Estimated by a model fitted to DFT

With ML-predicted r²SCAN+rVV10, we obtain for an osmium(0001) coating on O-terminated PdCoO2(0001) (remark: this method has passed no lab check, and failed one on pairs that react) a work of separation of 3.36 J/m². With ML-predicted r²SCAN+rVV10, we obtain for zirconium(10-11) covered by tantalum diarsenide (20-1) a work of separation of 3.68 J/m². With ML-predicted r²SCAN+rVV10, we obtain for barium bromide (001) covered by erbium(0001) (remark: this method failed a lab check: work of separation) a work of separation of 0.74 J/m². Calculations on lithium(111) covered by V6C5(0001) with ML-predicted r²SCAN+rVV10 yield a work of separation of 2.88 J/m².